Fm-3m PtIn2 (111)/C2/c gadolinium niobate (110), lattice match 3 was studied in ML-r²SCAN+rVV10 with HSE06 band edges (remark: this method failed a lab check; 4f levels left out), where its Schottky barrier Φn equals 1.80 eV.

Cr2SrNa2S5 [P-1, No. 2] was studied in ML-r2SCAN meta-GGA, where its estimated Eg equals 1.36 eV.